# Values estimated by a neural network for materials that may not exist (not first-principles results)

monoclinic barium bismuth gallium oxide BaBi2Ga2O7 (C2) / ML-HSE06 hybrid DFT / estimated E_gap: 4.38 eV
rhombohedral PtO2N2 (R-3m) / ML-HSE06 hybrid DFT / estimated E_gap: 3.56 eV
triclinic ZnGeC8O8Br12H20Cl4 (P-1) / ML-HSE06+D3 / estimated E_gap: 3.56 eV
SrMo(PO4)2 (P-1) / ML-GW (G0W0 from r2SCAN) / estimated E_gap: 2.51 eV
tetragonal sodium lithium vanadium sulfide NaLi2VS4 (I-42m) / ML-HSE06 with spin-orbit coupling / estimated E_gap: 2.39 eV
triclinic Na3Sc2Mn2Tl3Sb2S12 (P1) / ML-HSE06 hybrid DFT / estimated E_gap: 1.85 eV
hexagonal WSeO (P63mc) / ML-G0W0 with spin-orbit coupling / estimated E_gap: 1.52 eV
monoclinic Bi2OSe2 (C2/m) / ML-HSE06+D3 / estimated E_gap: 1.47 eV
tetragonal beryllium palladium selenide BePdSe2 (P-4m2) / ML-HSE06 hybrid DFT / estimated E_gap: 1.14 eV
rhombohedral silver nickel fluoride AgNiF2 (R-3m) / ML-HSE06 hybrid DFT / estimated E_gap: 0.00 eV
triclinic B3C10N3 (P-1) / ML-DD-RSH-CAM with spin-orbit coupling / estimated E_gap: 1.00 eV
monoclinic C13H17IClNO2 (P21) / ML-HSE06 hybrid DFT / estimated E_gap: 4.54 eV